Within ML-r²SCAN, ordered Hf₀.₂₅Ti₀.₂₅Zr₀.₅ (space group R3̄m) is found to have a bulk modulus B of 95 GPa.

a-C:H (17 at.% H, ρ = 2.310 g/cm³) was studied in ML-r²SCAN+rVV10 (remark: a learned potential made the glass), where its energy of formation from the elements equals 0.4 eV atom⁻¹.

Within ML-HSE06 with spin–orbit coupling, the junction between AlAs₀.₈₁₂₅Sb₀.₁₈₇₅ and In₀.₅₆₂₅Al₀.₄₃₇₅As, (001) orientation, at the in-plane lattice constant of InP (remark: this method failed a lab check) is found to have a barrier height for holes going from AlAs₀.₈₁₂₅Sb₀.₁₈₇₅ to In₀.₅₆₂₅Al₀.₄₃₇₅As of 0.0 eV.

InP0.5625Sb0.4375/MgSe0.125Te0.875 on CdTe(110) was studied in ML-HSE06 with spin–orbit coupling (remark: this method failed a lab check), where its barrier height for electrons going from InP₀.₅₆₂₅Sb₀.₄₃₇₅ to MgSe₀.₁₂₅Te₀.₈₇₅ equals 1.6 eV.

Within ML-HSE06 with spin–orbit coupling, the junction between In₀.₁₂₅Ga₀.₈₇₅As₀.₁₈₇₅Sb₀.₈₁₂₅ and Al₀.₁₂₅Ga₀.₈₇₅Sb, (001) orientation, at the in-plane lattice constant of GaSb (remark: this method failed a lab check) is found to have a barrier height for holes going from In₀.₁₂₅Ga₀.₈₇₅As₀.₁₈₇₅Sb₀.₈₁₂₅ to Al₀.₁₂₅Ga₀.₈₇₅Sb of 0.0 eV.

Within ML-r²SCAN, a neutral Cu vacancy in Ti3AlCu6S6 (space group C2/m) (Cu-rich) is found to have a formation energy of -0.2 eV.

Within ML-r²SCAN, a dilute Se solute in Po (space group P63/mmc) is found to have a heat of solution with respect to the pure elemental solute of -0.1 eV.

Within ML-r²SCAN+rVV10, amorphous Si43Ge29Te28 (remark: a learned potential made the glass) is found to have a mass per unit volume of 4.4 g/cc.

CsPbYCl₆ (space group P312) was studied in ML-r²SCAN+rVV10, where its formation energy equals -2.2 eV atom⁻¹.

Within ML-r²SCAN, the (100) face of AlSiO₃(OH) (space group P2₁/c) is found to have an ionization potential of 7.1 eV.

a P6₃mc indium nitride (101̄0)/F4̄3m aluminum antimonide (110) heterostructure was studied in ML-r²SCAN+rVV10 with HSE06 band edges, where its barrier height for holes going from InN to AlSb equals -0.9 eV.

Within ML-r²SCAN, V₃Rh/c-BN(001) is found to have an interface energy per unit area of 3.5 J m-2.

CsNp₂Tl₂Ag₂BS₈ (space group C2/m) was studied in ML-r²SCAN, where its average LTC at 300 K excluding isotope scattering, from r2SCAN Boltzmann transport calculations equals 0.5 W/mK.

Within ML-r²SCAN+rVV10 with HSE06 band edges, P4/mcc TaTe4(100) on F-43m GaSb(110) (remark: this method failed a lab check) is found to have an n-SBH of 0.6 eV.

The (101̄4) face of Hf₄Si₃O₂ (space group R3̄m) was studied in ML-r²SCAN, where its E_surf equals 1.2 J m-2.

Within ML-r²SCAN with hybrid band edges, amorphous In2Si2O7 on 4H-SiC (remark: a learned potential made the glass; this method failed a lab check) is found to have a barrier height for electrons going from 4H-SiC to In₂Si₂O₇ of -0.8 eV.

F on Se's site in NaDyMgSe3 (space group P21/c) was studied in an ML model of the study of a defect (r²SCAN, against HSE06's band edges, with one trapped carrier's self-interaction removed) (remark: further charges may be stable), where its defect formation enthalpy at mid-gap EF under the growth conditions most favourable to the defect equals 0.4 eV.

Within ML-r²SCAN+rVV10, the (21̄1̄2) face of Co₂PdTe₆ (space group P3̄1m) is found to have an E_surf of 0.6 J m-2.

Within ML-r²SCAN+rVV10, chromium(110) deposited on Sn-terminated calcium stannate (010) (remark: this method failed a lab check) is found to have a work of separation (WoS) of 3.2 J m-2.

crystalline trititanium aluminide on an amorphous zirconia substrate was studied in ML-r²SCAN (remark: a learned potential made the glass; this method failed a lab check), where its effective work function equals 3.7 eV.

Within ML-r²SCAN, Gd4Ti3S12 (space group P21/c) is found to have an estimated Eg of 1.0 eV.

MgS0.5Te0.5/In0.1875Ga0.8125As0.1875Sb0.8125 on GaSb(001) was studied in ML-HSE06 with spin–orbit coupling (remark: this method failed a lab check), where its barrier height for electrons going from MgS₀.₅Te₀.₅ to In₀.₁₈₇₅Ga₀.₈₁₂₅As₀.₁₈₇₅Sb₀.₈₁₂₅ equals -0.9 eV.

a-Si-Pb-O-N (cation ratio Si:Pb = 90:10, N/(N+O) = 0.53) was studied in ML-r²SCAN+rVV10 (remark: a learned potential made the glass), where its mass per unit volume equals 3.4 g/cc.

Within ML-r²SCAN, TaSiF (space group P4/mmm) is found to have a G of 77 GPa.